These calculated values have been blurred a little, so none is exact

zinc-blende GaAs, nearest-neighbour pair of As occupying one Ga site and Cu substituting for Ga by approximate HSE06 → binding energy associated with As_Ga(+2) + Cu_Ga(-1) → As_Ga–Cu_Ga(+1) 0.52 eV
C (Fd-3m), Sn occupying one C site as a nearest neighbour of a vacancy on the C sublattice by approximate HSE06 → binding energy with the Fermi level at the valence band's top 9.23 eV